# ML estimates for real and hypothetical materials (not first-principles results)

ML-r²SCAN+rVV10 run on amorphous W-Si-O (cation ratio W:Si = 74:26) (remark: a learned potential made the glass) finished: formation energy E_f = -2.4 eV atom⁻¹
ML-r²SCAN run on amorphous iron-tungsten-copper-carbon (47 at.% Fe, 37 at.% W, 8 at.% Cu and 8 at.% C) (remark: a learned potential made the glass) finished: formation energy E_f = 0.3 eV atom⁻¹
ML-r²SCAN+rVV10 run on amorphous As8Ga13Ag3Se76 (remark: a learned potential made the glass) finished: formation energy E_f = -0.1 eV atom⁻¹
ML-r²SCAN+rVV10 run on amorphous Ga-Zn-Al-O (cation ratio Ga:Zn:Al = 47:41:12) (remark: a learned potential made the glass) finished: formation energy E_f = -2.0 eV atom⁻¹
ML-r²SCAN+rVV10 run on amorphous Mg40.2Ba6.7Nb4.6O28.1N20.3 (remark: a learned potential made the glass) finished: formation energy E_f = -2.0 eV atom⁻¹
ML-r²SCAN+rVV10 run on amorphous La-Ba-Ga-Hf-O (cation ratio La:Ba:Ga:Hf = 38:35:17:10) (remark: a learned potential made the glass) finished: formation energy E_f = -3.2 eV atom⁻¹
ML-r²SCAN+rVV10 run on amorphous Al-Ge-Zr-O (cation ratio Al:Ge:Zr = 57:30:13) (remark: a learned potential made the glass) finished: formation energy E_f = -2.8 eV atom⁻¹
ML-r²SCAN+rVV10 run on amorphous Na-doped SiO2 (3 cation % Na) (remark: a learned potential made the glass) finished: formation energy E_f = -3.0 eV atom⁻¹
ML-r²SCAN+rVV10 run on amorphous Al66Ca30Mg4 oxide (remark: a learned potential made the glass) finished: formation energy E_f = -3.3 eV atom⁻¹
ML-r²SCAN run on amorphous titanium-tantalum-nickel (47 at.% Ti, 45 at.% Ta and 8 at.% Ni) (remark: a learned potential made the glass) finished: formation energy E_f = 0.1 eV atom⁻¹
ML-r²SCAN+rVV10 run on amorphous Ga-Zn-Ge-O (cation ratio Ga:Zn:Ge = 50:36:14) (remark: a learned potential made the glass) finished: formation energy E_f = -1.8 eV atom⁻¹
ML-r²SCAN+rVV10 run on amorphous Hf/Zr-doped Al2O3 (13 cation % Hf and 11 cation % Zr) (remark: a learned potential made the glass) finished: formation energy E_f = -3.4 eV atom⁻¹
ML-r²SCAN+rVV10 run on amorphous zirconium-germanium-antimony-selenium (15 at.% Zr, 57 at.% Ge, 16 at.% Sb and 12 at.% Se) (remark: a learned potential made the glass) finished: formation energy E_f = -0.1 eV atom⁻¹
ML-r²SCAN+rVV10 run on amorphous germanium-antimony-sulfur (11 at.% Ge, 64 at.% Sb and 25 at.% S) (remark: a learned potential made the glass) finished: formation energy E_f = 0.0 eV atom⁻¹
ML-r²SCAN+rVV10 run on amorphous (Si0.6Hf0.36Zr0.04)O2 (remark: a learned potential made the glass) finished: formation energy E_f = -3.2 eV atom⁻¹
ML-r²SCAN+rVV10 run on amorphous IWO (In:W = 96:4) (remark: a learned potential made the glass) finished: formation energy E_f = -1.8 eV atom⁻¹
ML-r²SCAN+rVV10 run on amorphous Al64Ca20Sr16 oxynitride with 12% N (remark: a learned potential made the glass) finished: formation energy E_f = -3.0 eV atom⁻¹
ML-r²SCAN+rVV10 run on amorphous Al-Si-B-O (cation ratio Al:Si:B = 49:37:14) (remark: a learned potential made the glass) finished: formation energy E_f = -3.0 eV atom⁻¹
ML-r²SCAN+rVV10 run on amorphous B-Si-Y-O (cation ratio B:Si:Y = 61:33:6) (remark: a learned potential made the glass) finished: formation energy E_f = -2.8 eV atom⁻¹
ML-r²SCAN+rVV10 run on amorphous Ta85Si15 oxynitride with 34% N (remark: a learned potential made the glass) finished: formation energy E_f = -2.4 eV atom⁻¹
ML-r²SCAN+rVV10 run on amorphous Si43As18Se39 (remark: a learned potential made the glass) finished: formation energy E_f = -0.2 eV atom⁻¹
ML-r²SCAN+rVV10 run on amorphous silicon-antimony-selenium (34 at.% Si, 13 at.% Sb and 53 at.% Se) (remark: a learned potential made the glass) finished: formation energy E_f = -0.3 eV atom⁻¹
ML-r²SCAN+rVV10 run on amorphous gallium-selenium (12 at.% Ga and 88 at.% Se) (remark: a learned potential made the glass) finished: formation energy E_f = -0.1 eV atom⁻¹
ML-r²SCAN+rVV10 run on amorphous Hf24.5Al6.4Si4.6O58.1N6.5 (remark: a learned potential made the glass) finished: formation energy E_f = -3.3 eV atom⁻¹